These calculated values have been blurred a little, so none is exact

Crystal & Symmetry & Case & Theory & Remark & Result \\
\hline
4H-SiC & P63mc & Mg on Si's site & approximate HSE06 & - & (1-/2-) level relative to the valence band maximum 1.18 eV \\
hafnium oxide & Pca21 & F_{O}-La_{Hf} associate & approximate HSE06 & - & (1+/0) level relative to the valence band maximum 0.77 eV \\
beta-gallium oxide & C2/m & F_{O}-O_{i} associate & approximate HSE06 & the host may rearrange around F_O–O_i(+2) & E_bind for (F_{O}–O_{i})^2+ formed from F_{O}^1+ + O_{i}^1+ (positive = bound) -0.58 eV \\
wurtzite aluminum nitride & - & Hf_{Al}-Li_{Al} associate & approximate HSE06 & - & E_bind for (Hf_{Al}–Li_{Al})^0 formed from Hf_{Al}^1+ + Li_{Al}^1- (positive = bound) 0.71 eV \\